Estimated by a model fitted to DFT

Q: What does ML-HSE06 give for the Feᵢ–Be_Si center in 4H-silicon carbide (#186) (remark: shallow levels aren't counted)?
A: The transition level ε(0/+1) measured from the VBM is 0.53 eV.